Neural-network predictions for known or invented materials

Formula  Symmetry  System  Functional  Remark  Result
InGaS3  Cmc21, no. 36  Si_Ga defect  ML-DD-RSH-CAM  further charges may be stable  transition level above valence band (+1/0) 3.1 eV
YMn3Te3  R-3, no. 148  -  ML-r²SCAN  -  electronic permittivity 10